Machine-learning estimates, not calculations

We ran ML-HSE06 on interstitial Cu next to interstitial K in alpha-quartz SiO2 (P3221) and found that its E_bind (neutral pair from neutral constituents, positive if bound) is 4.17 eV.